- trigonal Hf6CN (P-31c): ML-r2SCAN meta-GGA CIELAB lightness 74.8
- orthorhombic BaFeBi2 (Cmcm): ML-r2SCAN+rVV10 CIELAB lightness 72.4
- Zn6Ga8FeCo3Cu2 (P4mm): ML-r2SCAN meta-GGA CIELAB lightness 80.7
- tetragonal NaCu8 (I4/mmm): ML-r2SCAN meta-GGA CIELAB lightness 84.5
- trigonal Y5NiPd2C2N (P3m1): ML-r2SCAN meta-GGA CIELAB lightness 75.2
- MnAuCuGa (F-43m): ML-r2SCAN meta-GGA CIELAB lightness 73.9
- Lu2FeC6 (Pbam): ML-r2SCAN meta-GGA CIELAB lightness 69.9
- trigonal MgPdYO6 (P312): ML-r2SCAN meta-GGA CIELAB lightness 53.4
- ScAuRhCu (Pmmm): ML-r2SCAN meta-GGA CIELAB lightness 83.5
- orthorhombic Be3Ge13 (Amm2): ML-r2SCAN meta-GGA CIELAB lightness 73.2
- ScAu2Ga4Si (P4/nmm): ML-r2SCAN meta-GGA CIELAB lightness 82.7
- Li2V12CoIr (Pm-3): ML-r2SCAN meta-GGA CIELAB lightness 84.7
- hexagonal YSc3 (P63/mmc): ML-r2SCAN meta-GGA CIELAB lightness 78.8
- cubic Ca6In2NF (Fm-3m): ML-r2SCAN+rVV10 CIELAB lightness 63.1
- Ba4SrAl6 (P-6m2): ML-r2SCAN meta-GGA CIELAB lightness 75.6
- hexagonal Fe3Au (P63/mmc): ML-r2SCAN meta-GGA CIELAB lightness 80.2